Estimates for ideal, clean interfaces

{"compound": "Fm-3m YSb(100) on R-3m SrSn2As2(0001)", "method": "surrogate r2SCAN+rVV10", "work of separation [J/m²]": 0.47}
{"compound": "hexagonal Sr (0001)/orthorhombic PtSi (101) interface", "method": "surrogate r2SCAN+rVV10", "work of separation [J/m²]": 2.58}